- Ca<sub>5</sub>P<sub>3</sub>O<sub>12</sub>F(11-20)/GeS(100) interface: ML-r2SCAN+rVV10 with HSE06 band edges valence band discontinuity ΔE<sub>v</sub> (positive if higher in the film) -2.92 eV
- YCoB<sub>2</sub>O<sub>6</sub> (C2/c): ML-r2SCAN+U enthalpy of formation -2.66 eV/atom
- YNi3 on ZnO(0001): ML-r2SCAN with HSE06 band edges (remark: this method failed a lab check) Schottky barrier height for electrons -0.56 eV
- Ti2PdN (P63/mmc), (11-20) surface: ML-r2SCAN workfunction 3.46 eV
- K3AlAs2 (P-1), Se on As's site: ML-HSE06 (remark: further charges may be stable) (0/+1) thermodynamic transition level above the valence band edge 1.07 eV
- YGa<sub>2</sub>/In<sub>2</sub>AsP(001) interface: ML-r2SCAN with HSE06 band edges (remark: this method failed a lab check) Schottky barrier height for electrons -0.24 eV
- a-Ti<sub>18.6</sub>Al<sub>15.3</sub>W<sub>3.4</sub>O<sub>47.7</sub>N<sub>15.1</sub>: ML-r2SCAN (remark: a learned potential made the glass) ε<sub>s</sub> 20.1
- Nb<sub>16</sub>IrGe<sub>4</sub>N<sub>8</sub>Se<sub>8</sub> (R3m), (0001)-oriented surface: ML-RPBE N adsorption energy (RPBE) 1.56 eV
- neodymium titanium silicide (NdTi<sub>2</sub>Si<sub>2</sub>) (I4/mmm), (103)-oriented surface: ML-r2SCAN F adsorption energy (r2SCAN) -2.69 eV
- WMo6Re2C9 (P3): ML-r2SCAN incompressibility 365 GPa
- PtN<sub>2</sub>O<sub>6</sub> (Pmna), native O interstitial (O<sub>i</sub>), in the growth that favours it most: ML-r2SCAN with HSE06 band edges (remark: further charges may be stable) defect formation energy at mid-gap 1.72 eV
- calcium molybdenum oxide (CaMo<sub>2</sub>O<sub>4</sub>) (Pbcm): ML-r2SCAN hole mass 5.5 m₀